Estimated by a model fitted to DFT

{"formula": "orthorhombic Nb3B4(001) deposited on tetragonal HgCdTe2(100) [zincblende (110)]", "xc": "ML-r2SCAN+rVV10", "remark": "this method failed a lab check: work of separation", "work per unit area to separate the interface into two free surfaces [J/m²]": 2.24}